Estimates, from a fitted model

Columns: ML-estimated band-gap energy [eV]; ML-estimated melting point [K]; ML-estimated total thermal conductivity [W/(m K)]; ML-estimated volume per atom [Å³]
AuAg5Se12 0.8 768 0.56 23
Pt0.9Zn0.1In2PbS5 1.5 1213 1.17 22
Rb2LiInCl6 (R-3m) 5.1 834 0.81 26
MgRbSb (P4/nmm) 1.0 1202 2.95 34
ordered InSi1.5Ge0.5Se5 2.1 1033 0.89 26
S0.1Se0.9 2.0 467 1.08 27
KSb(AsS3)2 2.1 710 0.89 25
GaLiC2N4 4.6 939 4.92 12.5
LuP2.88Te0.12O9 (Cc) 6.7 1322 2.82 13.8
CsPd 1.7 802 1.94 36
MnTiTb2O6 2.0 2039 2.25 11.9
Ho0.3Gd0.7N 1.3 2593 5.4 15.1
SmCr0.5S0.5O4 (I41/amd) 3.2 1812 3.09 12.9
LaMn0.8Ti0.2AsO 0.70 1722 3.06 18.8
LaSeBO2 (Cmc21) 3.3 1324 2.94 19.7
Al2SiO3.95I0.05F2 8.7 1647 9.8 9.8
Te6PdS20Mo3 1.3 738 1.83 24
ordered BaHf0.25Zr0.75S3 1.7 1841 1.15 25
Ti0.99Sb0.01S2 0.77 1441 5.6 19.2
Y3Cu0.8Ir0.2SiS7 2.3 1539 1.17 20
EuKO0.16S3.84Si 1.7 1188 1.42 25
Tl2Rb7F13 5.4 1020 1.10 20
Eu4S7 1.6 1729 1.94 22
Cr0.7Pb0.3Br2 1.9 838 0.94 28
VNaI2O8 2.5 743 1.18 14.4
Ba4Sb2Se 0.9 1593 0.67 39
Na2FeSnSe4 1.3 940 1.20 27
Mn4V2O9 2.2 1528 2.88 12.0
CsNiPO4 4.2 1454 2.44 15.9
MnAs2O4 3.2 949 2.60 14.9
AlZnPS 2.9 1917 12.4 20
SrKPSe4 2.8 1022 0.97 30